According to ML-DFT-r2SCAN, Lu5Ge3B [P6_3/mcm] has an elastic constant C11 of 167 GPa.
According to ML-r2SCAN+rVV10, the lanthanum bismuth antimonide LaBiSb [Cmce] has an ε″ (interband, 1.5 eV) of 12.3.
At the ML-r2SCAN+rVV10 level, tellurium disulfide [C2] (at 300 K) shows a lattice thermal conductivity at a grain size of 100 nm of 1.70 W/mK.
According to ML-r2SCAN shifted to the HSE06 gap, the copper palladium nickel oxide CuPdNiO4 [P-1] has a limiting efficiency of a 0.5-micrometre-thick solar cell based on the direct absorption spectrum of 19.5 %.